Machine-learning estimates, not calculations

ML-hybrid DFT (HSE06) predicts that a defect pair of a vanadium interstitial defect and a Cu interstitial defect in alpha-aluminum oxide has a binding energy Eb for Cu_i⁺² + vanadium_i⁺² → (Cu_i-vanadium_i)⁺⁴ (energy released on pairing) of -0.97 eV.

ML-hybrid DFT (HSE06) gives the W_Ga-In_Ga complex in beta-gallium(III) oxide a binding energy Eb for In_Ga⁰ + W_Ga⁺¹ → (In_Ga-W_Ga)⁺¹ (energy released on pairing) of -0.02 eV.

estimated hybrid DFT (HSE06) gives the Cl_i-Mg_In complex in cubic indium(III) oxide a binding energy Eb for Fermi level at the host's own trapped hole's level (energy released on pairing) of 0.36 eV.

ML-estimated hybrid DFT (HSE06) predicts that the O_C-Ga_C complex in 4H-silicon carbide in P63mc (remark: shallow levels aren't counted) has an E(+1/0) - E_VBM of 2.44 eV.

estimated hybrid DFT (HSE06) predicts that the Ni_i-S_Si complex in silicon-I (remark: shallow levels aren't counted) has an E(+1/0) - E_VBM of 0.68 eV.

ML-predicted hybrid DFT (HSE06) predicts that the Sb_La-Ga_O complex in A-lanthana has a binding energy Eb for EF = Ev + Eg/2 (energy released on pairing) of 1.23 eV.

ML-estimated hybrid DFT (HSE06) gives the Co_i-Cl_i complex in carbon in Fd-3m (remark: shallow levels aren't counted) an E(+1/0) - E_VBM of 2.96 eV.

surrogate hybrid DFT (HSE06) gives vacancy-mediated W diffusion on the Sc sublattice in bixbyite scandia in Ia-3 (net charge 0) a migration barrier of 3.51 eV.

ML-predicted DFT (r2SCAN) predicts that Mn diffusing interstitially in zincblende boron arsenide in F-43m (triply positive) has a migration barrier of 2.06 eV.

surrogate hybrid DFT (HSE06) predicts that the Sr_Y-C_Y complex in bixbyite yttria (remark: shallow levels aren't counted) has an E(+1/0) - E_VBM of 1.05 eV.

ML-DFT (r2SCAN) gives vacancy-mediated P diffusion on the Cu sublattice in fcc copper in Fm-3m a migration barrier of 0.88 eV.

ML-hybrid DFT (HSE06) predicts that Mo diffusing interstitially in zincblende zinc sulphide in F-43m (net charge +4) has a migration barrier of 1.51 eV.

ML-estimated hybrid DFT (HSE06) predicts that the Si_N-C_Al complex in wurtzite aluminum nitride in P63mc (remark: shallow levels aren't counted) has an E(0/-2) - E_VBM of 4.59 eV.

estimated DFT (r2SCAN) gives La diffusing interstitially in zincblende zinc(II) selenide in F-43m (triply positive) a migration barrier of 1.27 eV.

ML-predicted hybrid DFT (HSE06) gives K on Zn's site next to interstitial N in wurtzite ZnO in P63mc a binding energy Eb for n-type limit, EF = Ec (energy released on pairing) of -0.38 eV.

surrogate hybrid DFT (HSE06) gives the Lu_Hf-Be_Hf complex in monoclinic hafnia in P21/c a binding energy Eb for neutral pair from neutral constituents (energy released on pairing) of 1.33 eV.

ML-predicted hybrid DFT (HSE06) predicts that Hf diffusing interstitially in rutile stannic oxide in P42/mnm (triply positive) has a migration barrier of 1.42 eV.

ML-hybrid DFT (HSE06) gives Ta migration by the interstitial mechanism in BeO in P63mc (wurtzite, charge +5) a migration barrier of 3.49 eV.

ML-estimated hybrid DFT (HSE06) gives the C_i-Sb_Ge complex in rutile germania in P42/mnm (remark: shallow levels aren't counted) an E(+3/+2) - E_VBM of 1.77 eV.

surrogate hybrid DFT (HSE06) predicts that Sb on Ge's site next to Sc on Ge's site in zinc-blende SiGe in F-43m (an ordered alloy) has a binding energy Eb for Sb_Ge⁺¹ + Sc_Ge⁻¹ → (Sb_Ge-Sc_Ge)⁰ (energy released on pairing) of 0.32 eV.

ML-hybrid DFT (HSE06) predicts that Al on B's site next to S on N's site in h-BN in P63/mmc has a binding energy Eb for Al_B⁻¹ + S_N⁰ → (Al_B-S_N)⁻¹ (energy released on pairing) of 2.72 eV.

ML-estimated hybrid DFT (HSE06) predicts that the O_i-Pd_Ge complex in diamond-cubic germanium (remark: shallow levels aren't counted) has an E(0/-1) - E_VBM of 0.46 eV.

ML-predicted hybrid DFT (HSE06) predicts that the Cr_i-Nb_Ga complex in zincblende gallium(III) arsenide has a binding energy Eb for Nb_Ga⁰ + Cr_i⁰ → (Nb_Ga-Cr_i)⁰ (energy released on pairing) of 0.61 eV.

ML-hybrid DFT (HSE06) predicts that the Ti_Ce-N_O complex in fluorite cerium dioxide has a binding energy Eb for N_O⁺⁵ + Ti_Ce⁰ → (N_O-Ti_Ce)⁺⁵ (energy released on pairing) of 1.68 eV.

surrogate hybrid DFT (HSE06) predicts that the Li_Ga-La_Ga complex in cubic gallium(III) phosphide has a binding energy Eb for La_Ga⁰ + Li_Ga⁻¹ → (La_Ga-Li_Ga)⁻¹ (energy released on pairing) of 0.3 eV.

estimated hybrid DFT (HSE06) predicts that the Se_N-Mo_Si complex in disilicon dinitride oxide in Cmc21 has a binding energy Eb for Mo_Si⁻¹ + Se_N⁺¹ → (Mo_Si-Se_N)⁰ (energy released on pairing) of 1.74 eV.

estimated hybrid DFT (HSE06) gives the Y_Ga-Be_Ga complex in hexagonal gallium(III) nitride (remark: shallow levels aren't counted) an E_CBM - E(0/-1) of 2.63 eV.

surrogate hybrid DFT (HSE06) predicts that the K_i-Cd_Si complex in α-quartz silicon dioxide in P3221 has a binding energy Eb for Cd_Si⁻¹ + K_i⁺¹ → (Cd_Si-K_i)⁰ (energy released on pairing) of 1.68 eV.

surrogate hybrid DFT (HSE06) predicts that the Cu_i-Ga_Mg complex in B1 magnesia (remark: shallow levels aren't counted) has an E(+2/0) - E_VBM of 4.93 eV.

ML-hybrid DFT (HSE06) predicts that the Na_Sn-I_O complex in romarchite (stannous oxide) has a binding energy Eb for neutral pair from neutral constituents (energy released on pairing) of 1.21 eV.

ML-hybrid DFT (HSE06) gives Mg on Zr's site next to Sn on Si's site in ZrSiO4 in I41/amd a binding energy Eb for Mg_Zr⁰ + Sn_Si⁰ → (Mg_Zr-Sn_Si)⁰ (energy released on pairing) of 0.45 eV.

ML-predicted hybrid DFT (HSE06) predicts that a pair made of K substituting for Ti and a Ti monovacancy in rutile TiO2 (remark: shallow levels aren't counted) has an E(-1/-5) - E_VBM of 1.22 eV.